Learned estimates of DFT results for real and hypothetical materials (not simulated directly)

With ML-HSE, we obtain for amorphous silicon lanthanum oxide (Si0.77La0.23O1.885) (remark: a learned potential made the glass) a predicted electronic gap counting tail states of 5.83 eV.
Calculations on amorphous Te-Ge (18 at.% Ge, balance Te) with ML-r2SCAN+D3 (remark: a learned potential made the glass) yield a predicted E_g excluding tail states of 0.92 eV.
Calculations on amorphous silicon magnesium titanium oxide (Mg/(Si+Mg+Ti) = 0.44, Ti/(Si+Mg+Ti) = 0.05) with ML-r²SCAN (remark: a learned potential made the glass) yield a predicted electronic gap counting tail states of 3.37 eV.
Calculations on amorphous Al84La12Si4 oxide with ML-HSE (remark: a learned potential made the glass) yield a predicted electronic gap counting tail states of 5.32 eV.
Calculations on amorphous Si81La19 oxide with ML-HSE (remark: a learned potential made the glass) yield a predicted electronic gap counting tail states of 5.85 eV.
With ML-r²SCAN, we obtain for amorphous Al45As32La23 oxide (remark: a learned potential made the glass) a predicted electronic gap counting tail states of 3.92 eV.
Calculations on amorphous SiTaON (34.8 at.% Si, 1.1 at.% Ta, 48.1 at.% O and 16 at.% N) with ML-r²SCAN (remark: a learned potential made the glass) yield a predicted electronic gap counting tail states of 3.06 eV.
With ML-r²SCAN, we obtain for amorphous AlSiYON (14.4 at.% Al, 14 at.% Si, 9.5 at.% Y, 59.1 at.% O and 3.1 at.% N) (remark: a learned potential made the glass) a predicted electronic gap counting tail states of 4.07 eV.
Calculations on amorphous yttrium strontium silicon oxide (Sr/(Y+Sr+Si) = 0.35, Si/(Y+Sr+Si) = 0.18) with ML-HSE (remark: a learned potential made the glass) yield a predicted electronic gap counting tail states of 4.80 eV.
Calculations on amorphous aluminum yttrium lanthanum silicon oxide (Y/(Al+Y+La+Si) = 0.27, La/(Al+Y+La+Si) = 0.21, Si/(Al+Y+La+Si) = 0.21) with ML-HSE (remark: a learned potential made the glass) yield a predicted electronic gap counting tail states of 5.49 eV.
Calculations on amorphous SiYTiON (24 at.% Si, 6.1 at.% Y, 5.7 at.% Ti, 55.2 at.% O and 9 at.% N) with ML-r²SCAN (remark: a learned potential made the glass) yield a predicted electronic gap counting tail states of 2.57 eV.
Calculations on amorphous silicon yttrium aluminum oxide (Y/(Si+Y+Al) = 0.26, Al/(Si+Y+Al) = 0.22) with ML-r²SCAN (remark: a learned potential made the glass) yield a predicted electronic gap counting tail states of 4.65 eV.
Calculations on amorphous SiYTaON (19.7 at.% Si, 14.1 at.% Y, 4.2 at.% Ta, 44 at.% O and 18 at.% N) with ML-HSE (remark: a learned potential made the glass) yield a predicted electronic gap counting tail states of 4.08 eV.
Calculations on amorphous Al70Se30 oxide with ML-HSE (remark: a learned potential made the glass) yield a predicted electronic gap counting tail states of 4.72 eV.
Calculations on amorphous SiAlON (25.4 at.% Si, 13.7 at.% Al, 40.2 at.% O and 20.7 at.% N) with ML-r²SCAN (remark: a learned potential made the glass) yield a predicted electronic gap counting tail states of 3.66 eV.
Calculations on amorphous Si87Al13 oxynitride with 36% N with ML-r²SCAN (remark: a learned potential made the glass) yield a predicted electronic gap counting tail states of 3.80 eV.
Calculations on amorphous Te-Se-Ge-Si (26 at.% Se, 24 at.% Ge and 21 at.% Si, balance Te) with ML-HSE (remark: a learned potential made the glass) yield a predicted E_g excluding tail states of 1.76 eV.
Calculations on amorphous SiAlON (30.8 at.% Si, 6.8 at.% Al, 43.7 at.% O and 18.7 at.% N) with ML-HSE (remark: a learned potential made the glass) yield a predicted electronic gap counting tail states of 4.84 eV.
Calculations on amorphous GeON (33.9 at.% Ge, 62.8 at.% O and 3.3 at.% N) with ML-r²SCAN (remark: a learned potential made the glass) yield a predicted electronic gap counting tail states of 3.29 eV.
Calculations on amorphous SiTaON (24.5 at.% Si, 11 at.% Ta, 40.6 at.% O and 23.9 at.% N) with ML-HSE (remark: a learned potential made the glass) yield a predicted electronic gap counting tail states of 3.26 eV.
With ML-r2SCAN+D3, we obtain for amorphous Ga35S65 (remark: a learned potential made the glass) a predicted E_g excluding tail states of 2.24 eV.
Calculations on amorphous yttrium aluminum silicon oxide (Al/(Y+Al+Si) = 0.2, Si/(Y+Al+Si) = 0.17) with ML-r²SCAN (remark: a learned potential made the glass) yield a predicted electronic gap counting tail states of 4.33 eV.
With ML-r²SCAN, we obtain for amorphous SiAlON (27.9 at.% Si, 10.9 at.% Al, 39.2 at.% O and 22 at.% N) (remark: a learned potential made the glass) a predicted electronic gap counting tail states of 3.70 eV.
Calculations on amorphous silicon aluminum tantalum oxide (Al/(Si+Al+Ta) = 0.3, Ta/(Si+Al+Ta) = 0.08) with ML-HSE (remark: a learned potential made the glass) yield a predicted electronic gap counting tail states of 5.36 eV.
Calculations on amorphous silicon scandium yttrium aluminum oxide (Sc/(Si+Sc+Y+Al) = 0.22, Y/(Si+Sc+Y+Al) = 0.22, Al/(Si+Sc+Y+Al) = 0.21) with ML-r²SCAN (remark: a learned potential made the glass) yield a predicted electronic gap counting tail states of 4.44 eV.
Calculations on Ga-As-Sb glass (15 at.% As and 4 at.% Sb, balance Ga) with ML-r2SCAN+D3 (remark: a learned potential made the glass) yield a predicted E_g excluding tail states of 1.63 eV.
With ML-HSE, we obtain for amorphous SiAlScON (21.5 at.% Si, 13.1 at.% Al, 3.8 at.% Sc, 48 at.% O and 13.6 at.% N) (remark: a learned potential made the glass) a predicted electronic gap counting tail states of 4.46 eV.
With ML-r2SCAN+D3, we obtain for amorphous Se-Si-Ga-As (22 at.% Si, 12 at.% Ga and 6 at.% As, balance Se) (remark: a learned potential made the glass) a predicted E_g excluding tail states of 2.04 eV.
Calculations on amorphous Ge-Te-Sb-S (31 at.% Te, 14 at.% Sb and 12 at.% S, balance Ge) with ML-r2SCAN+D3 (remark: a learned potential made the glass) yield a predicted E_g excluding tail states of 1.05 eV.
With ML-r²SCAN, we obtain for amorphous TeTiON (31.1 at.% Te, 4.2 at.% Ti, 52.3 at.% O and 12.3 at.% N) (remark: a learned potential made the glass) a predicted electronic gap counting tail states of 1.95 eV.
Calculations on amorphous Si81Al19 oxide with ML-HSE (remark: a learned potential made the glass) yield a predicted electronic gap counting tail states of 6.12 eV.
With ML-HSE, we obtain for amorphous As10S81Te9 (remark: a learned potential made the glass) a predicted E_g excluding tail states of 2.48 eV.